Estimates, from a fitted model

Columns: ML-estimated atomic volume [Å³]; ML-estimated formation enthalpy [eV/atom]; ML-estimated melting point [kelvins]; ML-estimated thermal conductivity [W/m·K]; ML-estimated modulus of rigidity [gigapascals]
ErH5C4SeN2O7: 10.55, -1.14, 659, 1.55, 16
MnSnPd: 19.46, -0.41, 1184, 17.1, 27
CaBi6P3.2V0.8O20: 13.76, -2.05, 1244, 1.37, 37
S2PClH10C2O2: 11.66, -0.50, 401, 1.11, 5.5
PrH4C6N2Se7: 18.67, -0.04, 634, 1.61, 7.9
Cr8BH15C24O8F4: 11.27, -0.56, 785, 3.08, 15
Sr3Co4Sn13: 22.9, -0.33, 990, 6.5, 34
Ce3SbN4O13: 14.12, -1.79, 1088, 1.67, 22
Ag2BeGeTe4: 27.8, -0.17, 956, 1.08, 18
KRbSO4: 16.49, -2.12, 1038, 1.13, 15
Sr3ZnGe2O8: 14.60, -2.62, 1825, 2.04, 41
CaCd2Ni4: 16.02, -0.16, 1260, 30.5, 44
KZn2HS2O7 (No. 62): 13.56, -1.67, 886, 1.26, 19
RbMoH2S2ClO6 (No. 13): 16.16, -1.46, 585, 1.32, 10
K2Ta2V2O11: 15.44, -2.72, 1505, 2.12, 37
Sr3La2Ga4O12: 13.06, -2.96, 1834, 2.57, 69